Estimated by a model fitted to DFT

ML-r²SCAN+rVV10 gives P-3m1 Sb2Te(0001) on P6/mmm ScB2(0001) a work of separation (WoS) of 1.87 J/m^2. ML-r²SCAN+rVV10 predicts that Fm-3m ErAs(100) on P6/mmm ScB2(10-11) has a work of separation (WoS) of 1.67 J/m^2. ML-r²SCAN+rVV10 gives a TiAl(110)/SrP(101̄0) stack (remark: this method failed a lab check: work of separation) a work of separation (WoS) of 1.75 J/m^2. ML-r²SCAN+rVV10 predicts that a ZrRu(110)/CaMg₂Sb₂(0001) stack (remark: this method failed a lab check: work of separation) has a work of separation (WoS) of 1.73 J/m^2. ML-r²SCAN+rVV10 predicts that P63/mmc NiSb(10-10) on P63/mmc V2GaC(0001) has a work of separation (WoS) of 3.03 J/m^2. ML-r²SCAN+rVV10 gives a SrPd₂(100)/Au(110) stack a work of separation (WoS) of 2.84 J/m^2. ML-r²SCAN+rVV10 predicts that a CoPt(001)/ZrH₂(101) stack has a work of separation (WoS) of 3.55 J/m^2. ML-r²SCAN+rVV10 gives Ag(001) on V2C(111) (ζ-Fe2N structure) (remark: this method has passed no lab check, and failed one on pairs that react) an interfacial cleavage energy of 2.45 J/m^2. ML-r²SCAN+rVV10 predicts that a Ti₃Al(101̄0)/CuGaTe₂(110) stack (remark: this method failed a lab check: work of separation) has a work of separation (WoS) of 2.42 J/m^2. ML-r²SCAN+rVV10 gives a SrP(101̄0)/SrF₂(110) stack a work of separation (WoS) of 0.92 J/m^2. ML-r²SCAN+rVV10 gives P42/nmc HgI2(001) on Immm RbO(001) a work of separation (WoS) of 0.3 J/m^2. ML-r²SCAN+rVV10 gives a HfRu(111)/W₂C(010) stack a work of separation (WoS) of 5.03 J/m^2. ML-r²SCAN+rVV10 gives a PtIn₂(110)/Ir(110) stack a work of separation (WoS) of 3.66 J/m^2. ML-r²SCAN+rVV10 predicts that a ScNbO₄(110)/Sr₂SnS₄(010) stack has a work of separation (WoS) of 0.81 J/m^2. ML-r²SCAN+rVV10 predicts that P6/mmm LaCu2(0001) on P4/nmm ZrSiSe(001) has a work of separation (WoS) of 1.66 J/m^2. ML-r²SCAN+rVV10 predicts that a Cu(111)/TiAl(101) stack has a work of separation (WoS) of 3.53 J/m^2. ML-r²SCAN+rVV10 predicts that a TiW(111) [bcc (111)]/Cr₃Si(100) stack has a work of separation (WoS) of 4.55 J/m^2. ML-r²SCAN+rVV10 predicts that CuPd(110)/Ti-terminated Ti₂SnC(0001) (remark: this method has passed no lab check, and failed one on pairs that react) has an interfacial cleavage energy of 4.64 J/m^2. ML-r²SCAN+rVV10 predicts that a Cr₅B₃(101)/CoPt(001) stack has a work of separation (WoS) of 5.46 J/m^2. ML-r²SCAN+rVV10 predicts that a VB₂(101̄2)/TiAl(001) stack has a work of separation (WoS) of 5.59 J/m^2. ML-r²SCAN+rVV10 gives a TiAl(001)/Rb₂SnCl₆(100) stack (remark: this method failed a lab check: work of separation) a work of separation (WoS) of 0.56 J/m^2. ML-r²SCAN+rVV10 gives an YGe₃(010)/BaMg₂Sb₂(0001) stack (remark: this method failed a lab check: work of separation) a work of separation (WoS) of 1.33 J/m^2. ML-r²SCAN+rVV10 gives a Ru(101̄1)/ScPd₃(111) stack a work of separation (WoS) of 4.33 J/m^2. ML-r²SCAN+rVV10 predicts that P63/mmc ScTe(10-11) on P6/mmm YB2(10-10) has a work of separation (WoS) of 3.27 J/m^2. ML-r²SCAN+rVV10 predicts that a Pt(111)/Mg₂PN₃(100) stack (remark: this method failed a lab check: work of separation) has a work of separation (WoS) of 1.93 J/m^2. ML-r²SCAN+rVV10 gives Tl(0001)/LaGaO₃(010) (remark: this method failed a lab check: a work of adhesion's change between two substrates) an interfacial cleavage energy of 1.33 J/m^2. ML-r²SCAN+rVV10 gives a Zr(0001)/LaCd(111) stack a work of separation (WoS) of 2.26 J/m^2. ML-r²SCAN+rVV10 predicts that P63/mcm Nb5N6(10-10) on R-3m Bi3Se4(0001) has a work of separation (WoS) of 2.09 J/m^2. ML-r²SCAN+rVV10 gives Ag(001)/B-terminated Mo₂B(001) (remark: this method has passed no lab check, and failed one on pairs that react) an interfacial cleavage energy of 2.46 J/m^2. ML-r²SCAN+rVV10 predicts that a Bi₂Ru₂O₇(110)/Nb₅Ge₃(110) stack has a work of separation (WoS) of 4.16 J/m^2. ML-r²SCAN+rVV10 predicts that a RhSi(111)/Zr₂InN(0001) stack has a work of separation (WoS) of 4.96 J/m^2. ML-r²SCAN+rVV10 predicts that a cubic ZnS(100)/K₂SiF₆(110) stack has a work of separation (WoS) of 0.32 J/m^2.